Ca$_{14}$NiFeO$_{16}$ in P4/mmm, no. 123
functional: ML-r2SCAN+U shifted to the HSE06 gap
refractive index at long wavelengths: 1.84

Pb$_{10}$H$_{12}$N$_{2}$O$_{4}$Zn in P2/c, no. 13
functional: ML-r2SCAN+rVV10 shifted to the HSE06 gap
refractive index at long wavelengths: 2.49

Tl₂BiInI₆ in P6₃cm
functional: ML-r2SCAN+rVV10 shifted to the HSE06 gap
refractive index at long wavelengths: 2.57

Ca$_{3}$ScRhO$_{6}$ in R-3c, no. 167
functional: ML-r2SCAN shifted to the HSE06 gap
refractive index at long wavelengths: 2.06

Tl$_{3}$In$_{2}$(SbO$_{4}$)$_{3}$ in C2/c, no. 15
functional: ML-r2SCAN shifted to the HSE06 gap
refractive index at long wavelengths: 2.14

AsH$_{4}$C$_{8}$OF in P2$_{1}$/c, no. 14
functional: ML-r2SCAN+rVV10 shifted to the HSE06 gap
refractive index at long wavelengths: 1.90

CsRbSiSe$_{2}$S in C2/m, no. 12
functional: ML-r2SCAN+rVV10 shifted to the HSE06 gap
refractive index at long wavelengths: 1.97

Mn$_{2}$Ge$_{2}$As$_{3}$P in C2, no. 5
functional: ML-r2SCAN shifted to the HSE06 gap
refractive index at long wavelengths: 3.56

K$_{2}$SNp$_{3}$O$_{12}$ in C2/m, no. 12
functional: ML-r2SCAN shifted to the HSE06 gap
refractive index at long wavelengths: 1.93

Ba$_{5}$W$_{2}$N$_{7}$ in P-1, no. 2
functional: ML-r2SCAN shifted to the HSE06 gap
refractive index at long wavelengths: 2.40

FeTe$_{3}$O$_{7}$Br in P2$_{1}$/c, no. 14
functional: ML-r2SCAN+U shifted to the HSE06 gap
refractive index at long wavelengths: 2.13

RbLaZnSe$_{3}$ in Cmcm, no. 63
functional: ML-r2SCAN+rVV10 shifted to the HSE06 gap
refractive index at long wavelengths: 2.27

AgV$_{2}$F$_{11}$ in I4/mcm, no. 140
functional: ML-r2SCAN shifted to the HSE06 gap
refractive index at long wavelengths: 1.82

Fr$_{3}$Er$_{4}$Sc$_{2}$Br$_{21}$ in P-1, no. 2
functional: ML-r2SCAN+rVV10 shifted to the HSE06 gap
refractive index at long wavelengths: 1.86

NdYCO$_{5}$ in P1, no. 1
functional: ML-r2SCAN shifted to the HSE06 gap
refractive index at long wavelengths: 1.83

Li$_{2}$NpPuTe$_{4}$ in P2/m, no. 10
functional: ML-r2SCAN shifted to the HSE06 gap
refractive index at long wavelengths: 2.87